# A fitted model's guesses for materials that may not exist (not calculations)

Calculations on K$_3$Mg$_2$CdCl$_9$ (R-3) with ML-r2SCAN+rVV10 yield an effective mass of holes of 3.1 mₑ.
Calculations on C$_{22}$H$_{28}$F$_2$O$_9$ (C2) with ML-r2SCAN+rVV10 yield an effective mass of holes of 16 mₑ.
With ML-r2SCAN+rVV10, we obtain for NdNiSb (F-43m) an effective mass of holes of 0.4 mₑ.
Calculations on CsK3Rb2I6 (P-3m1) with ML-r2SCAN+rVV10 yield an effective mass of holes of 2.8 mₑ.
Calculations on TaCl$_5$ (tantalum pentachloride) (C2/m) with ML-r2SCAN+rVV10 yield an effective mass of holes of 5 mₑ.
With ML-r2SCAN+rVV10, we obtain for H27C33SeS2N9O6 (P-1) an effective mass of holes of 10 mₑ.
With ML-DFT-r2SCAN, we obtain for YbBeH4 (Cmc21) an effective mass of holes of 10 mₑ.
Calculations on ordered SrI$_{1.5}$Cl$_{0.5}$ (C2/m) with ML-r2SCAN+rVV10 yield an effective mass of holes of 1.9 mₑ.
Calculations on CuMnIO6 (P42nm) with ML-DFT-r2SCAN yield an effective mass of holes of 2.9 mₑ.
With ML-r2SCAN+rVV10, we obtain for K$_3$TlNbO$_3$F$_3$ (Amm2) an effective mass of holes of 1.2 mₑ.
With ML-r2SCAN+rVV10, we obtain for HgSn2Br6 (C2/m) an effective mass of holes of 1.3 mₑ.
With ML-r2SCAN+rVV10, we obtain for Na2BaPbBr6 (R3) an effective mass of holes of 4 mₑ.